# Predictions of a model fitted to DFT for materials that may not exist

* Co7Si3SnPt7 in Cmmm: ML-DFT (r2SCAN) transverse acoustic velocity 2.38 km s⁻¹
* HoMo4In in F-43m: ML-DFT (r2SCAN) transverse acoustic velocity 2.38 km s⁻¹
* Cu3PbS4 in P-43m: ML-DFT (r2SCAN) transverse acoustic velocity 1.97 km s⁻¹
* ordered Ba0.25Sr0.75Al3Rh in Pbam: ML-DFT (r2SCAN) transverse acoustic velocity 3.03 km s⁻¹
* CaAu3Ga in Pa-3: ML-DFT (r2SCAN) transverse acoustic velocity 1.54 km s⁻¹
* Al2V2Fe2B3P2 in I4mm: ML-DFT (r2SCAN) transverse acoustic velocity 5.14 km s⁻¹
* Ta8Ni28Ir7RhAu4 in C2/m: ML-DFT (r2SCAN) transverse acoustic velocity 2.62 km s⁻¹
* Ca3Cu2Sn4 in C2/m: ML-DFT (r2SCAN) transverse acoustic velocity 2.28 km s⁻¹